Estimated by a model fitted to DFT

compound & theory & remark & result \\
\hline
Cmce CoGe2(111) on R-3c Zr3O(10-11) & ML-estimated r2SCAN+rVV10 & - & ideal work of separation (W_sep) 3.32 J m⁻² \\
Sr(111) on top of La2SiO5(100) & ML-estimated r2SCAN+rVV10 & this method failed a lab check: a work of adhesion's change between two substrates & separation work 0.76 J m⁻² \\
tetragonal TaO2(100)/cubic Rb2Se(110) interface & ML-estimated r2SCAN+rVV10 & this method failed a lab check: work of separation & ideal work of separation (W_sep) 0.65 J m⁻² \\
Fm-3m RbI(100) on Fm-3m HfO2(110) & ML-estimated r2SCAN+rVV10 & - & ideal work of separation (W_sep) 0.63 J m⁻² \\
L12-ordered CuAu3(110)/fcc Cu(111) interface & ML-estimated r2SCAN+rVV10 & - & ideal work of separation (W_sep) 2.72 J m⁻² \\
hexagonal AlB2(0001)/tetragonal Sr4As2O(101) interface & ML-estimated r2SCAN+rVV10 & this method failed a lab check: work of separation & ideal work of separation (W_sep) 1.12 J m⁻² \\
trigonal BaMg2Sb2(0001)/cubic NaBr(100) interface & ML-estimated r2SCAN+rVV10 & - & ideal work of separation (W_sep) 0.42 J m⁻² \\
monoclinic Ta2O5(110)/trigonal MgBr2(0001) interface & ML-estimated r2SCAN+rVV10 & - & ideal work of separation (W_sep) 0.29 J m⁻² \\